Estimates for ideal, clean interfaces

ML-predicted r²SCAN+rVV10 run on HoMg (100)/AlP (100) interface (remark: this method failed a lab check: work of separation) finished: work per unit area to separate the interface into two free surfaces = 3.2 J m-2
ML-predicted r²SCAN+rVV10 run on P4/mbm YB4(001) on Im-3m Na(111) finished: work per unit area to separate the interface into two free surfaces = 2.1 J m-2